Surrogate-model predictions for possibly hypothetical materials (not first-principles results)

When La4TiTe3 [I4/mmm] is calculated with ML-r2SCAN, the electron-phonon resistivity at 300 K is 78 μΩ-cm.
When Mn2TiTe4 [C2/m, No. 12] is calculated with ML-r2SCAN, the electron-phonon resistivity at 300 K is 113 μΩ-cm.
When LaBaAl [Pnma] is calculated with ML-PBEsol + SOC, the electron-phonon resistivity at 300 K is 187 μΩ-cm.
We ran ML-r2SCAN on Ho3IrPt2Sn3 [P-62m, No. 189] and found that its electron-phonon resistivity at 300 K is 25.3 μΩ-cm.